Estimated by a model fitted to DFT

formula & functional & remark & separation work [J m⁻²] \\
\hline
cubic Ac(100)/hexagonal PbI$_2$(0001) [4H polytype] junction & ML-predicted r²SCAN+rVV10 & this method failed a lab check: work of separation & 1.04 \\